Estimated by a model fitted to DFT

At the surrogate r2SCAN+rVV10 level, rhombohedral Al2O3(0001)/cubic PbS(110) shows a W_sep of 1.05 J/m².
According to surrogate r2SCAN+rVV10, C2/m CoGe(001) on C2/c LaNbO4(010) (remark: this method failed a lab check: work of separation) has a W_sep of 1.14 J/m².